Surrogate-model predictions

With ML-predicted r2SCAN+rVV10, we obtain for Im-3m Nb(100) on I4/mmm SnF4(001) (remark: this method failed a lab check: work of separation) a work of interfacial separation of 2.89 J/m2.
With ML-predicted r2SCAN+rVV10, we obtain for CoAl(110) on Ti-ended Ti2AlN(0001) (211 MAX structure) (remark: this method has passed no lab check, and failed one on pairs that react) a work of separation (WoS) of 5.04 J/m2.
With ML-predicted r2SCAN+rVV10, we obtain for tetragonal TiGa3(001) on orthorhombic Sc2Se3(001) (remark: this method failed a lab check: work of separation) a work of interfacial separation of 1.28 J/m2.
With ML-predicted r2SCAN+rVV10, we obtain for cubic Mo3Si(100) on fcc Cu(110) a work of interfacial separation of 4.01 J/m2.
Calculations on cubic MgAu(110) on tetragonal MgF2(110) with ML-predicted r2SCAN+rVV10 (remark: this method failed a lab check: work of separation) yield a work of interfacial separation of 0.62 J/m2.
Calculations on Fdd2 Sr3As4(110) on Pna21 ZnCl2(100) with ML-predicted r2SCAN+rVV10 yield a work of interfacial separation of 0.96 J/m2.
With ML-predicted r2SCAN+rVV10, we obtain for Pm-3m ZrRu(100) on R-3c Ni3C(01-12) a work of interfacial separation of 4.59 J/m2.
With ML-predicted r2SCAN+rVV10, we obtain for orthorhombic ZrGe2(021) on hexagonal Pt2B(0001) a work of interfacial separation of 3.09 J/m2.
With ML-predicted r2SCAN+rVV10, we obtain for orthorhombic perovskite SrNbO3(100) on cubic Si(110) (remark: this method failed a lab check: work of separation) a work of interfacial separation of 2.18 J/m2.
Calculations on Fd-3m LaRh2(110) on F-43m BP(110) with ML-predicted r2SCAN+rVV10 (remark: this method failed a lab check: work of separation) yield a work of interfacial separation of 2.94 J/m2.
With ML-predicted r2SCAN+rVV10, we obtain for monoclinic TaSb2(001) on cubic TmAu(100) a work of interfacial separation of 2.83 J/m2.
Calculations on cubic YZn(110) on face-centered cubic Au(110) with ML-predicted r2SCAN+rVV10 yield a work of interfacial separation of 3.22 J/m2.
With ML-predicted r2SCAN+rVV10, we obtain for Y(0001) on CaCO3(10−14) (calcite structure) (remark: this method failed a lab check: a work of adhesion's change between two substrates) a work of separation (WoS) of 1 J/m2.
With ML-predicted r2SCAN+rVV10, we obtain for trigonal SiTe2(10-10) on olivine-type BeAl2O4(100) (remark: this method failed a lab check: work of separation) a work of interfacial separation of 0.48 J/m2.
With ML-predicted r2SCAN+rVV10, we obtain for cubic YPt3(100) on tetragonal BaSrTi2O6(110) [perovskite (100)] (remark: this method failed a lab check: work of separation) a work of interfacial separation of 2.91 J/m2.
Calculations on cubic BP(111)B on hexagonal CuScO2(10-10) with ML-predicted r2SCAN+rVV10 yield a work of interfacial separation of 1.15 J/m2.